Approximate values from a learned model for real and hypothetical materials (not calculations):

Q: What does ML-HSE06 give for Cd1 Cs1 Na1 Te2 (space group I-4m2, No. 119)?
A: The estimated band gap is 2.1 eV.